Predictions of a model fitted to DFT (not first-principles results).

When rhombohedral F6 Mg1 Pt1 [#148] is calculated with ML-DFT (r2SCAN), the Debye temperature is 333 K.

When hexagonal Ge3 Ta1 [#194] is calculated with ML-DFT (r2SCAN), the Debye temperature is 362 K.

When triclinic Ga4 In1 Ir18 Mn3 Rh6 [#2] is calculated with ML-DFT (r2SCAN), the Debye temperature is 375 K.

When monoclinic C10H10BiCl4N2 [#15] is calculated with ML-r²SCAN+rVV10, the Debye temperature is 230 K.